Estimates for ideal, clean interfaces

## I4/mcm Ta2Si(211) on Fm-3m LiCl(100)
ML-estimated r2SCAN+rVV10 results
remark: this method failed a lab check: work of separation
work of separation: 0.42 J/m²